ML-DFT-HSE06 gives C₂H₃KS₃ (P2₁/c) a predicted smallest direct band-gap energy Eg,dir of 3.32 eV.
ML-DFT-HSE06 predicts that Rb₂VF₆ (P2₁/c) has a predicted smallest direct band-gap energy Eg,dir of 3.22 eV.
ML-DFT-HSE06 predicts that YPS₄ (P2₁/m) has a predicted smallest direct band-gap energy Eg,dir of 2.88 eV.
ML-DFT-HSE06 gives MnAsS₄ (P-1) a predicted smallest direct band-gap energy Eg,dir of 1.41 eV.